Estimates, from a fitted model

Columns: ML-estimated Debye temperature [K]; ML-estimated linear coefficient of thermal expansion [10⁻⁶/K]; ML-estimated formation enthalpy [eV per atom]; ML-estimated incompressibility [GPa]; ML-estimated thermal conductivity κ [W m⁻¹ K⁻¹]
tetragonal MgCu₂Sb₂ (magnesium copper antimonide) [I4/mmm, No. 139], 250 18.0 -0.21 66 25.7
intermetallic CeNi₁₃, 400 11.8 -0.14 176 36.2
La₃Fe₄As₃SO₇, 340 12.5 -2.16 91 2.49
Sr₂Co₁₂P₇ (strontium cobalt phosphide), 460 11.6 -0.68 163 3.48
Na₂Ni₃B (sodium nickel boride), 340 19.2 -0.08 87 26.6
HfSnIr, 250 9.0 -0.83 172 8.2
ScTlO₃ (scandium thallium oxide), 400 8.5 -2.36 168 5.8
intermetallic Ta₀.₉Zr₀.₁, 250 6.8 -0.04 180 29.8